# Predictions of a model fitted to DFT for materials that may not exist (not simulated directly)

K3RbMg4Sb4 (P-1); ML-r2SCAN+rVV10; widest phononic band gap 23 cm⁻¹
ZnIn2GeN4 (I-42m); ML-r2SCAN meta-GGA; widest phononic band gap 123 cm⁻¹
Sr5Cu2SbRhO10 (P21/c); ML-r2SCAN meta-GGA; widest phononic band gap 27 cm⁻¹
MgFe2Sb2(AsO4)6 (R-3); ML-r2SCAN+U; widest phononic band gap 225 cm⁻¹
S3Sn (Pcc2); ML-r2SCAN meta-GGA; widest phononic band gap 127 cm⁻¹
Mg7Zn7HgGe14As32 (P4mm); ML-r2SCAN meta-GGA; widest phononic band gap 8 cm⁻¹
HgAl4P4S (R3m); ML-r2SCAN+rVV10; widest phononic band gap 25 cm⁻¹
AgGa3As2Se2 (P-4m2); ML-r2SCAN meta-GGA; widest phononic band gap 8 cm⁻¹
BeSnSbP (I212121); ML-r2SCAN+rVV10; widest phononic band gap 124 cm⁻¹
Y3Ga5O12 (C2/c); ML-r2SCAN meta-GGA; widest phononic band gap 17 cm⁻¹
BeCdGe2As4 (I-4); ML-r2SCAN meta-GGA; widest phononic band gap 153 cm⁻¹
Ba5Sr10V12O45 (P2); ML-r2SCAN meta-GGA; widest phononic band gap 208 cm⁻¹
BaMg2Zr2O7 (Imm2); ML-r2SCAN meta-GGA; widest phononic band gap 17 cm⁻¹
RbMgF3 (P21/c); ML-r2SCAN meta-GGA; widest phononic band gap 12 cm⁻¹
DyTa2FeRuO10 (P-1); ML-r2SCAN meta-GGA; widest phononic band gap 12 cm⁻¹
Sr2Ge3O8 (C2/m); ML-r2SCAN meta-GGA; widest phononic band gap 0 cm⁻¹
tetragonal W5Si3; ML-r2SCAN meta-GGA; widest phononic band gap 46 cm⁻¹
MgTiSiO5 (Cc); ML-r2SCAN meta-GGA; widest phononic band gap 119 cm⁻¹
SiVO4 (Cmmm); ML-r2SCAN+U; widest phononic band gap 0 cm⁻¹
CdZnGe2As4 (C2/m); ML-r2SCAN meta-GGA; widest phononic band gap 5 cm⁻¹
Ba3MnV6Pd2O18 (Pmmn); ML-r2SCAN+U; widest phononic band gap 41 cm⁻¹
AlGeO3(OH) (P21/c); ML-r2SCAN meta-GGA; widest phononic band gap 2075 cm⁻¹
SrCoSn2O6 (C2/c); ML-r2SCAN+U; widest phononic band gap 43 cm⁻¹
MgZn7Te4Se4 (P21/c); ML-r2SCAN+rVV10; widest phononic band gap 35 cm⁻¹